Lu2CoWO6 (C2/m) | ML-r2SCAN+U | m_h 5 m_e
Ga2TeSe (P-6m2) | ML-r2SCAN+rVV10 | m_h 0.28 m_e
CaCdMg₃O₁₃Si₄ (P4/ncc) | ML-r2SCAN | m_h 9 m_e
yttrium magnesium uranium oxide YMgUO₆ (P-1) | ML-r2SCAN | m_h 3 m_e
Cu3Fe4As6O24 (Pc) | ML-r2SCAN+U | m_h 13 m_e
AgGeO₆Te (C2/c) | ML-r2SCAN | m_h 2.1 m_e
sodium calcium vanadium fluoride NaCaVF₆ (P4₂nm) | ML-r2SCAN+U | m_h 38 m_e
O₆RbSiTe (Pccn) | ML-r2SCAN | m_h 6 m_e
thallium telluride Tl₂Te₅ (C2/m) | ML-r2SCAN+rVV10 | m_h 0.25 m_e
F₂₄FeGa₃RhY₃ (P1) | ML-r2SCAN+U | m_h 38 m_e
LiS₃SbSr₄ (P6₃/mmc) | ML-HSE06 with spin-orbit coupling where it matters, averaged at 300 K, over all directions | ⟨m_h*⟩ (HSE06) 0.5 m_e
AgCsN₂Si (Cmme) | ML-r2SCAN+rVV10 | m_h 0.8 m_e
manganese ruthenium oxide MnRuO₄ (P2₁/c) | ML-r2SCAN+U | m_h 2.1 m_e
ordered K₀.₅Na₀.₅CuNiF₆ (P1) | ML-r2SCAN | m_h 8 m_e
Y4MnN5 (P42/mnm) | ML-r2SCAN | m_h 1.8 m_e
ordered La₃As₂I₀.₂₅Cl₀.₇₅O₇ (P2₁) | ML-r2SCAN | m_h 6 m_e
C₃₄H₂₂O₂S₆ (P-1) | ML-r2SCAN+rVV10 | m_h 4 m_e
YKCl4 (C2/m) | ML-r2SCAN+rVV10 | m_h 2.9 m_e
rubidium thallium aluminum chloride RbTlAl₂Cl₈ (R-3) | ML-r2SCAN+rVV10 | m_h 7 m_e
terbium beryllium bromide Tb₅Be₂Br₉ (P2₁/c) | ML-r2SCAN+rVV10 | m_h 4 m_e
radium nickel tin fluoride Ra₃Ni₄SnF₁₈ (C2/m) | ML-r2SCAN+U+rVV10 | m_h 19 m_e
CuCrP2Se7 (C2) | ML-r2SCAN+rVV10 | m_h 2.0 m_e
C₁₂H₁₂Br₄B₂Os (P-1) | ML-r2SCAN+rVV10 | m_h 12 m_e
BrIn₅S₅ (Pmn2₁) | ML-r2SCAN | m_h 1.0 m_e